Within ML-r2SCAN+rVV10, amorphous Hf46Si37Sc10Al7 oxide (remark: a learned potential made the glass) is found to have a formation energy of -3.39 eV/atom.

Within ML-r2SCAN+rVV10, NaCl-type LuN(100) on a spinel ZnCr₂O₄(110) substrate, coincidence cell 2 (remark: this method failed a lab check) is found to have a work of separation of 1.53 J/m².

Within ML-r²SCAN, trigonal PdPt₃In₆ (P3̄m1) is found to have a shear modulus of 35.6 GPa.

Within ML-r2SCAN+rVV10 with HSE06 band edges, the Cr(110)/YVO₄(110) interface is found to have an electron barrier of 0.36 eV.

Within ML-HSE06, monoclinic Cu₂MgSiTe₃Se (Cm) is found to have an electronic permittivity of 7.73.

amorphous Si73Ba17Al10 oxynitride with 58% N was studied in ML-r2SCAN+rVV10 (remark: a learned potential made the glass), where its density equals 3.44 g/cm³.

a-Ta₂₇.₈₃Hf₀.₈₆O₇₁.₃₁ was studied in ML-r2SCAN with HSE06's shift (remark: a learned potential made the glass; this method failed a lab check), where its estimated Tauc gap equals 4.66 eV.

Within ML-r²SCAN, tetragonal ordered HgGe₀.₅Si₀.₅P₂ (I4̄) is found to have an electronic permittivity of 13.1.

orthorhombic PtGe₂(101)/cubic AgCl(100) was studied in ML-r2SCAN+rVV10 with HSE06 band edges (remark: this method failed a lab check), where its electron barrier equals 1.10 eV.

amorphous Si45Mg44Ta11 oxide was studied in ML-r²SCAN (remark: a learned potential made the glass), where its estimated gap with tail states equals 4.18 eV.

A hydrogen interstitial defect in hexagonal HfS₂ (P6₃/mmc) (growth conditions most conducive to defect formation) was studied in ML-r2SCAN+rVV10 with HSE06 band edges (remark: further charges may be stable), where its formation energy with Fermi level in mid gap equals 0.81 eV.

Within ML-r²SCAN, the crystalline PtTa–HfSiO₄ interface, with 2 O/nm² at the interface (remark: a learned potential made the glass; this method failed a lab check) is found to have an effective work function of 4.73 eV.

Within ML-r²SCAN, Mn5Ir (C2/m) is found to have a plasma frequency of 3.35 eV.

trigonal Ca₃Al₇Si₅ (P31m) was studied in ML-r²SCAN, where its bulk modulus equals 65 GPa.

The (001) surface plane of orthorhombic ZrNb₂Si (Cmcm) was studied in ML-r²SCAN, where its surface energy equals 2.36 J/m².

Within ML-r2SCAN with HSE06 band edges, P vacancy in Li3P7 (P212121) (remark: further charges may be stable) is found to have a transition level above valence band (+1/0) of 1.13 eV.